Values estimated by a neural network for possibly hypothetical materials (not calculations)

Calculations on Sr3Re on amorphous SiO2 with ML-r2SCAN meta-GGA (remark: a learned potential made the glass) yield a unrelaxed work of separation of 2.78 J/m².

With ML-r2SCAN meta-GGA, we obtain for the La₃Co/amorphous HfO₂ interface (remark: a learned potential made the glass) a unrelaxed work of separation of 2.96 J/m².

With ML-r2SCAN meta-GGA, we obtain for MoHf on amorphous ZrO2 (remark: a learned potential made the glass) a unrelaxed work of separation of 3.94 J/m².

With ML-r2SCAN meta-GGA, we obtain for the IrNi/amorphous Al₂O₃ interface, with 4.5 interfacial O atoms per nm² (remark: a learned potential made the glass) a unrelaxed work of separation of 1.82 J/m².

Calculations on the Sn₃Lu/amorphous ZrO₂ interface with ML-r2SCAN meta-GGA (remark: a learned potential made the glass) yield a unrelaxed work of separation of 1.69 J/m².

Calculations on the largely disordered N₃Ni/amorphous ZrO₂ interface with ML-r2SCAN meta-GGA (remark: a learned potential made the glass) yield a unrelaxed work of separation of 1.79 J/m².

With ML-r2SCAN meta-GGA, we obtain for BeHf on amorphous Al2O3 with 7 O/nm² between them (remark: a learned potential made the glass) a unrelaxed work of separation of 2.48 J/m².

Calculations on the Hf₃Y/amorphous ZrO₂ interface, with 2 interfacial O atoms per nm² with ML-r2SCAN meta-GGA (remark: a learned potential made the glass) yield a unrelaxed work of separation of 4.43 J/m².

With ML-r2SCAN meta-GGA, we obtain for the MnZr/amorphous ZrO₂ interface, with 2 interfacial O atoms per nm² (remark: a learned potential made the glass) a unrelaxed work of separation of 3.91 J/m².

With ML-r2SCAN meta-GGA, we obtain for the Al₃Pd/amorphous ZrO₂ interface (remark: a learned potential made the glass) a unrelaxed work of separation of 2.01 J/m².

Calculations on the PtCr/amorphous HfO₂ interface with ML-r2SCAN meta-GGA (remark: a learned potential made the glass) yield a unrelaxed work of separation of 2.60 J/m².

With ML-r2SCAN meta-GGA, we obtain for SrNi on amorphous Al2O3 with 4.5 O/nm² between them (remark: a learned potential made the glass) a unrelaxed work of separation of 2.25 J/m².

Calculations on the In₃Sb/amorphous ZrO₂ interface with ML-r2SCAN meta-GGA (remark: a learned potential made the glass) yield a unrelaxed work of separation of 0.46 J/m².

Calculations on the Hf₃Mo/amorphous ZrO₂ interface with ML-r2SCAN meta-GGA (remark: a learned potential made the glass) yield a unrelaxed work of separation of 4.24 J/m².

Calculations on the HfLa/amorphous ZrO₂ interface, with 4.5 interfacial O atoms per nm² with ML-r2SCAN meta-GGA (remark: a learned potential made the glass) yield a unrelaxed work of separation of 4.05 J/m².

With ML-r2SCAN meta-GGA, we obtain for the MgRh/amorphous HfSiO₄ interface, with 7 interfacial O atoms per nm² (remark: a learned potential made the glass) a unrelaxed work of separation of 2.45 J/m².